These calculated values have been blurred a little, so none is exact

| Formula | Symmetry | System | Theory | Remark | Result |
|---|---|---|---|---|---|
| LaAlO₃ | R3̄c | interstitial Sn diffusion, rhombohedral, q = +4 | approximate r2SCAN | In r2SCAN a form with the displaced host atom further from the guest, or the host further rearranged, lies up to 0.5 eV below the lowest compact form | migration barrier (in all three dimensions) 2.64 eV |
| Rh | - | Rh-vacancy-assisted migration of Rh-site Au | approximate r2SCAN | - | migration barrier (in all three dimensions) 2.34 eV |
| Al2O3 | R-3c | Ru migration by the interstitial mechanism, corundum, charge +1, unpaired electrons: 1 | approximate r2SCAN | - | migration barrier (within the (0 0 1) plane) 2.73 eV |
| WS₂ | P6₃/mmc | interstitial N diffusion, bulk 2H, q = 0, unpaired electrons: 1 | approximate r2SCAN | - | migration barrier (within the (0 0 1) plane) 2.64 eV |
| MoS₂ | P6₃/mmc | interstitial He diffusion, bulk 2H, q = 0 | approximate HSE06 | - | migration barrier (within the (0 0 1) plane) 0.57 eV |
| GaAs | F-43m | Mg migration by the interstitial mechanism, zinc-blende, charge +2 | approximate r2SCAN | - | migration barrier (in all three dimensions) 0.87 eV |
| ZnS | F4̄3m | S-vacancy-assisted migration of S-site O, zinc-blende, q = 0 | approximate r2SCAN | - | migration barrier (in all three dimensions) 2.83 eV |
| GeO₂ | P4₂/mnm | Ge-vacancy-assisted migration of Ge-site Sc, rutile, q = -5 | approximate r2SCAN | The guest and the vacancy have formal charges of one sign, so they may repel, and be kept together only by the definition | migration barrier (along [0 0 1]) 3.15 eV |